Surrogate-model predictions

According to estimated r2SCAN+rVV10, a ZrRu(110)/TaN(10-10) (P-6m2) stack has a work of separation of 3.24 J/m². According to estimated r2SCAN+rVV10, Pm-3m LaMg(110) on P63/mmc La(0001) has a work of separation of 1.69 J/m². According to estimated r2SCAN+rVV10, a SrGa4(103)/Ni3Se2(10-11) stack has a work of separation of 1.14 J/m². At the estimated r2SCAN+rVV10 level, a ZrSi2(010)/CdP2(100) stack (remark: this method failed a lab check: work of separation) shows a work of separation of 1.72 J/m². At the estimated r2SCAN+rVV10 level, a HfRu(110)/Ni3B(010) stack shows a work of separation of 4.82 J/m². At the estimated r2SCAN+rVV10 level, a NaTmS2(0001)/TaVO5(010) stack shows a work of separation of 0.56 J/m². At the estimated r2SCAN+rVV10 level, a RuO2(100)/Ti2AlN(0001) stack shows a work of separation of 6.2 J/m². At the estimated r2SCAN+rVV10 level, a PbS(100)/YPtSb(100) stack shows a work of separation of 0.96 J/m². At the estimated r2SCAN+rVV10 level, Cmcm NbB(010) on Cmcm Fe3Al2Si4(021) shows a work of separation of 4.23 J/m². According to estimated r2SCAN+rVV10, a TmAu(110)/RbAlF4(001) stack (remark: this method failed a lab check: work of separation) has a work of separation of 0.3 J/m². At the estimated r2SCAN+rVV10 level, Ce(001) on YF3(001) (β-YF3 structure) (remark: this method failed a lab check: a work of adhesion's change between two substrates) shows a work of separation of 1.28 J/m². At the estimated r2SCAN+rVV10 level, a LaSn3(110)/PbTe(100) stack (remark: this method failed a lab check: work of separation) shows a work of separation of 0.84 J/m². According to estimated r2SCAN+rVV10, I4/mmm MoSi2(110) on Pm-3m ZrRh3(110) has a work of separation of 4.75 J/m². At the estimated r2SCAN+rVV10 level, a SmRh(110)/NbAu2(10-11) stack shows a work of separation of 3.11 J/m². According to estimated r2SCAN+rVV10, an AlO2H(100)/ScAlO3(001) stack has a work of separation of 1.94 J/m². According to estimated r2SCAN+rVV10, a Mg(0001)/AlInAs2(100) [zincblende (110)] stack (remark: this method failed a lab check: work of separation) has a work of separation of 1.04 J/m². At the estimated r2SCAN+rVV10 level, a Zr2Ni(101)/TiO2(101) (I4_1/amd) stack (remark: this method failed a lab check: work of separation) shows a work of separation of 2.58 J/m². At the estimated r2SCAN+rVV10 level, a Pt2Ge3(001)/hexagonal Co(0001) stack shows a work of separation of 2.98 J/m². According to estimated r2SCAN+rVV10, a WC(10-10)/ThNi2(0001) stack has a work of separation of 4.73 J/m². At the estimated r2SCAN+rVV10 level, I4/mcm Nb5Ge3(110) on P42/mnm CoF2(100) (remark: this method failed a lab check: work of separation) shows a work of separation of 1.98 J/m². According to estimated r2SCAN+rVV10, Fd-3m Gd2Ti2O7(100) on Fm-3m NaI(100) has a work of separation of 0.48 J/m². At the estimated r2SCAN+rVV10 level, an ErSb(100)/MnPt(001) stack shows a work of separation of 2.42 J/m². According to estimated r2SCAN+rVV10, C2/m CoGe(100) on C2/m NbTe2(20-1) has a work of separation of 1 J/m². According to estimated r2SCAN+rVV10, Cmcm HfSi2(010) on P4/mmm MnPd(110) has a work of separation of 3.47 J/m².